{"compound": "Ra2PbThS6", "space_group": "C2/m", "method": "ML-r2SCAN+rVV10", "hole effective mass m_p* [m₀]": 1.11}
{"compound": "monoclinic fluorophenol (C6H5OF)", "space_group": "No. 4", "method": "ML-r2SCAN+rVV10", "incompressibility [GPa]": 13.0}
{"compound": "FeSiGeP", "space_group": "P21", "method": "ML-r²SCAN", "E_f [eV/atom]": -0.09}
{"compound": "amorphous Hf41Ga24Se35", "method": "ML-r2SCAN+rVV10", "remark": "a learned potential made the glass", "E [GPa]": 81}